Surrogate-model predictions

formula; theory; remark; result
ThSe(100)/Be(0001); ML-predicted r2SCAN+rVV10; -; interface separation energy 1.9 J/m2
ZrTe2(0001)/TaN(11-20) (P-62m); ML-predicted r2SCAN+rVV10; -; interface separation energy 0.3 J/m2
Rh(111)/CsBr(110); ML-predicted r2SCAN+rVV10; this method failed a lab check: work of separation; interface separation energy 0.7 J/m2
Sr(10-11)/TbAs(100); ML-predicted r2SCAN+rVV10; -; interface separation energy 1.4 J/m2
SnSe2(0001)/CdF2(111); ML-predicted r2SCAN+rVV10; -; interface separation energy 0.4 J/m2
tetragonal YSi2(001)/CaGe2O5(010); ML-predicted r2SCAN+rVV10; this method failed a lab check: work of separation; interface separation energy 0.7 J/m2
NdCd(110)/Sm2O2Se(01-11); ML-predicted r2SCAN+rVV10; this method failed a lab check: work of separation; interface separation energy 1.7 J/m2
hexagonal YSi2(10-10)/MnAs(10-10); ML-predicted r2SCAN+rVV10; -; interface separation energy 1.5 J/m2
TiO(20-1)/YbHg(110); ML-predicted r2SCAN+rVV10; -; interface separation energy 1.7 J/m2
Sc(0001)/ZrO2(210) (polar orthorhombic hafnia type) stack; ML-predicted r2SCAN+rVV10; this method failed a lab check: a work of adhesion's change between two substrates; work of interfacial separation per unit area 2.2 J/m2
Sb(0001)/In2O3(11−20) (corundum type) stack; ML-predicted r2SCAN+rVV10; this method failed a lab check: a work of adhesion's change between two substrates; work of interfacial separation per unit area 0.5 J/m2
SrHg(100)/ThRh3(110); ML-predicted r2SCAN+rVV10; -; interface separation energy 3 J/m2
Ta3Al2C(100)/NaI(100); ML-predicted r2SCAN+rVV10; this method failed a lab check: work of separation; interface separation energy 0.7 J/m2
MgB4(001)/AlTaO4(001); ML-predicted r2SCAN+rVV10; -; interface separation energy 1.4 J/m2
DyH2(110)/Nb3Sn(110); ML-predicted r2SCAN+rVV10; -; interface separation energy 2.4 J/m2
BiOCl(001)/SrBi2Ta2O9(100); ML-predicted r2SCAN+rVV10; -; interface separation energy 0.5 J/m2
cubic ZrO2(111)/CrGeTe3(0001); ML-predicted r2SCAN+rVV10; -; interface separation energy 0.3 J/m2
I4/mcm CuAl2(110) on P6/mmm YGa2(0001); ML-predicted r2SCAN+rVV10; -; interface separation energy 2.5 J/m2
BaAg2(121)/LaP(100); ML-predicted r2SCAN+rVV10; this method failed a lab check: work of separation; interface separation energy 1 J/m2
Fe2B(001)/LaPb3(100); ML-predicted r2SCAN+rVV10; -; interface separation energy 2.5 J/m2
t-HfO2(001)/InNbO4(010); ML-predicted r2SCAN+rVV10; -; interface separation energy 2 J/m2
CuAu(101)/Te2O5(10-1); ML-predicted r2SCAN+rVV10; this method failed a lab check: work of separation; interface separation energy 1.2 J/m2
GaAs(100)/ZnSnP2(100); ML-predicted r2SCAN+rVV10; -; interface separation energy 1.7 J/m2
CoGe(001)/MoSi2(001); ML-predicted r2SCAN+rVV10; -; interface separation energy 3.7 J/m2
Th(100)/NbAs2(001); ML-predicted r2SCAN+rVV10; -; interface separation energy 3.3 J/m2
BaAg2(011)/Ti5Si4(100); ML-predicted r2SCAN+rVV10; -; interface separation energy 1.7 J/m2
Pm-3m SrTiO3(100) on Fd-3m Si(110); ML-predicted r2SCAN+rVV10; -; interface separation energy 1.5 J/m2
Zr(0001)/TiO2(001) (anatase type) stack; ML-predicted r2SCAN+rVV10; this method failed a lab check: a work of adhesion's change between two substrates; work of interfacial separation per unit area 2.8 J/m2
Ta(100)/Cr(100); ML-predicted r2SCAN+rVV10; -; interface separation energy 3.4 J/m2
P63/mmc Ti2AlN(0001) on P63/mmc Ti2GaN(10-11); ML-predicted r2SCAN+rVV10; -; interface separation energy 4.2 J/m2
R-3c Ga2O3(01-12) on Pmmn CrSBr(001); ML-predicted r2SCAN+rVV10; -; interface separation energy 0.3 J/m2
Fm-3m KCl(110) on Pnma YF3(010); ML-predicted r2SCAN+rVV10; -; interface separation energy 0.5 J/m2